At the ML-r2SCAN level, the (210) surface of As3N5 [Pna21] shows a surface energy of 0.50 J/m2.
At the ML-r2SCAN level, CrCaS4 [P21, monoclinic] shows an electron effective mass of 2.57 m_e.
At the ML-r²SCAN with HSE06 band edges level, antisite nitrogen on the selenium sublattice (N_Se) in V6Mg4N12Se [I-43m, cubic] (remark: further charges may be stable) shows a transition level above valence band (0/-1) of 0.82 eV.
At the ML-r²SCAN+rVV10 level, In2Mg3Se6(2-1-13) surface [R3, rhombohedral] shows an ionization potential of 6.01 eV.
According to ML-r2SCAN, a-HfO2 with a crystalline Zr3ScC4 overlayer (remark: a learned potential made the glass) has a unrelaxed work of separation of 3.59 J/m².
According to ML-r²SCAN+rVV10 with HSE06 band edges, tin dioxide (100) [P42/mnm] covered by silicon carbide (110) [F-43m] has a valence offset (film less substrate) of 2.00 eV.
At the ML-r²SCAN with hybrid band edges level, the a-Nb2Zr2O9–gallium nitride interface (remark: a learned potential made the glass; this method failed a lab check) shows an electron barrier of 0.92 eV.
According to ML-r2SCAN, CuPt2B(102) surface [Pnma, orthorhombic] has a work function of 5.19 eV.
At the ML-r²SCAN+U+rVV10 level, Cr4Ge2O9I2 [P321, trigonal] shows a predicted band gap of 1.93 eV.
According to ML-r²SCAN+rVV10 with HSE06 band edges, silica(10-10) [P3221] with a dysprosium dihydride (111) [Fm-3m] overlayer (remark: this method failed a lab check; 4f levels left out) has an electron barrier of 2.66 eV.
According to ML-r2SCAN, Zr5CSb3(0001) surface [P63/mcm, hexagonal] has a work function of 3.24 eV.
At the ML-HSE06 level, Sr10(AsO4)6S [P-3] shows a predicted band gap of 4.18 eV.
At the ML-r²SCAN with HSE06 band edges level, the Zr3Fe/silicon(110) interface (remark: this method failed a lab check) shows an electron barrier of 0.32 eV.
At the ML-r²SCAN+rVV10 level, Cu4CaSr4Ba3S12 [Cmcm, orthorhombic] shows a formation energy of -1.74 eV/atom.
According to ML-r²SCAN+rVV10, Pb(001) on AlF3(11−20) (rhombohedral trifluoride structure) (remark: this method failed a lab check) has a work of separation of 0.20 J/m².
At the ML-r2SCAN level, LiRb2PO4 [Cmc21, orthorhombic] shows an electron effective mass of 0.48 m_e.
According to ML-HSE06, antisite nitrogen on the aluminum sublattice (N_Al) in ordered Al0.25Ga0.75N [P-43m, cubic] (remark: further charges may be stable) has a transition level above valence band (+1/0) of 2.29 eV.
At the ML-r2SCAN level, tetraboron carbide (B4C) [R-3m, rhombohedral] shows a static dielectric constant of 8.4.
According to an ML model of a learned potential, a-Si0.62Al0.32Y0.06O1.55N0.17 has a density of 2.66 g/cm³.
At the ML-HSE06 level, the (11-1) surface of Sn3Ta2O8 [C2/c] (from the bulk band edges) shows an ionization potential of 5.96 eV.
At the ML-r²SCAN with HSE06's shift level, a-SiO2-Li2O-Al2O3 (molar ratio 68.4:21.7:9.9) (remark: a learned potential made the glass; this method failed a lab check) shows a predicted Tauc gap of 6.65 eV.
At the ML-r2SCAN level, Sc5Si3 on Si(111), with segregated Ga shows an interface energy of 0.55 J/m².
According to ML-r²SCAN+rVV10, the nickel monoaluminide (110)–barium fluoride (110) (fluorite type) interface (remark: this method failed a lab check) has a work of separation of 0.55 J/m².
At the ML-HSE06 level, the (010) surface of Cu2Ga2Te3S [Fmm2] (from the bulk band edges) shows an ionization potential of 5.20 eV.
At the ML-r²SCAN+rVV10 with HSE06 band edges level, molybdenum diselenide monolayer contacted by nickel ditelluride (remark: this method failed a lab check) shows an electron barrier of 0.80 eV.
At the ML-PBEsol level, NbSrN2(0001) surface [R-3m, rhombohedral] shows a work function of 3.04 eV.
At the ML-r²SCANh level, calcium dioxide (CaO2) [I4/mmm, tetragonal] shows a static dielectric constant of 11.0.
According to ML-r2SCAN, TlZr2B(10-12) surface [P63/mmc, hexagonal] has a work function of 3.34 eV.
At the ML-r2SCAN level, AgCs3Te [P4/nmm, tetragonal] (at 300 K) shows an isotopically pure lattice thermal conductivity of 0.37 W/(m K).
According to ML-r2SCAN, the TiZn2/AlGaSb2(110) interface has an interface energy of 0.79 J/m².
According to ML-r2SCAN, the Zr3Co/zinc oxide (10-10) interface has an interface energy of -4.01 J/m².
According to ML-r²SCAN+rVV10, a LaRh(111) [Cmcm]/zirconia(111) [Fm-3m] junction, lattice match 3 (remark: this method failed a lab check) has a work of separation of 1.34 J/m².